Machine-learning estimates, not calculations

The nearest-neighbour configuration of Sr on the Ga sublattice and Ni at a site normally held by Ga in wurtzite GaN was studied in ML-estimated HSE06, where its binding energy of the pair in charge state -1 equals 0.41 eV.